Approximate values: calculated results with some random noise added.

Q: What is the approximate hybrid DFT (HSE06) segregation energy E_seg from the In0.25Ga0.75As interior for Zn in place of Ga or In at the interface of In0.25Ga0.75As on GaAs(001) (1.56×10¹⁴ per cm²)? A: 0.02 eV.
The approximate DFT (r2SCAN) prediction for the highest solute-jump saddle-point energy E_sp of oxygen-vacancy-assisted migration of oxygen-site carbon in zircon-type HfSiO4 (2- charge state) (remark: At the highest saddle the closed shell isn't the lowest electronic state) is 3.2 eV.
The approximate DFT (r2SCAN) prediction for the upper bound on the 3D migration barrier of migration of the sulfur interstitial in rhombohedral YOF (2+ charge state) (remark: In r2SCAN a form with the displaced host atom further from the guest, or the host further rearranged, lies up to 0.6 eV below the lowest compact form; In r2SCAN the search met a form with two or more host atoms on other elements' sites, 2.3 eV under the path's top) is about 2.93 eV.
We consider a Σ11(113) grain boundary in Rh with B in hole 1 and H in hole 2, for which the approximate LDA (Quantum ESPRESSO, on a learned potential's structure) mean segregation energy ΔE_seg per point defect is about -0.28 eV.
The predicted ΔE_c (MoS2 relative to MgAl2S4) for a MoS2/MgAl2S4 heterobilayer, using approximate r2SCAN+rVV10 with HSE06 band edges, is about -0.9 eV.
The predicted segregation energy relative to bulk silicon for P in place of Ge or Si at the interface of Si0.5Ge0.5 on Si(001) (1.69×10¹⁴ per cm²) (remark: the alloy is an ordered stand-in), using approximate DFT (r2SCAN), is 0.05 eV.
We consider a vacancy of Si next to interstitial H in 4H-SiC (P63mc) (remark: v_Si–H_i can rearrange into a lower defect; v_Si can rearrange into a lower defect), for which the approximate hybrid DFT (HSE06) E_bind for neutral pair from neutral constituents (positive means attraction) is about 4.93 eV.
Method: approximate hybrid DFT (HSE06); property: E_bind for neutral pair from neutral constituents (positive means attraction); structure: a defect pair of hafnium incorporated on the aluminum sublattice and magnesium incorporated on the aluminum sublattice in wurtzite AlN (P6_3mc); value: 4.84 eV.
Entry for S incorporated on the N sublattice at the In0.25Ga0.75N-on-GaN(0001) interface (incorporated dose: 2.85x10^14 at/cm2): approximate DFT (r2SCAN) segregation energy E_seg from the In0.25Ga0.75N interior = about -0.07 eV.
